These calculated values have been blurred a little, so none is exact

{"formula": "diamond cubic Si", "sg": "Fd-3m", "case": "Au on Si's site next to interstitial Li", "xc": "approximate HSE06", "binding energy (Au_Si[-1] + Li_i[+1] -> (Au_Si–Li_i)[0], positive means attraction) [eV]": 0.56}
{"formula": "GaN", "case": "platinum hopping between interstitial positions, neutral charge state", "xc": "approximate r2SCAN", "(0 0 1) in-plane migration barrier [eV]": 1.29}
{"formula": "ZrSiO4", "sg": "I41/amd", "case": "hafnium hopping between interstitial positions, zircon-type, 2+ charge state", "xc": "approximate r2SCAN", "remark": "In r2SCAN a form with the displaced host atom further from the guest, or the host further rearranged, lies up to 0.1 eV below the lowest compact form", "barrier to migration in the [0 0 1] direction [eV]": 0.39}
{"formula": "beta-Si3N4", "case": "O_N–Vac_N complex", "xc": "approximate HSE06", "remark": "the host may rearrange around O_N–v_N(-3); the host may rearrange around O_N–v_N(-4); O_N–v_N(-4) may not be converged", "transition level (-4/-3) above Ev [eV]": 5.46}